Machine-learning estimates, not calculations

C2/c Cu6Sn5(100) on P213 PdGa(100); ML-predicted r²SCAN+rVV10; ideal work of separation 1.91 J/m2
cubic LaRh2 (111)/cubic YMg (110) stack; ML-predicted r²SCAN+rVV10; ideal work of separation 2.38 J/m2
hexagonal HfB2 (10-11)/cubic SrTe (100) stack; ML-predicted r²SCAN+rVV10 (remark: this method failed a lab check: work of separation); ideal work of separation 0.95 J/m2
Sr (001) on Si-terminated La2SiO5 (010) (X1 oxyorthosilicate type); ML-predicted r²SCAN+rVV10 (remark: this method failed a lab check: a work of adhesion's change between two substrates); ideal work of separation 0.8 J/m2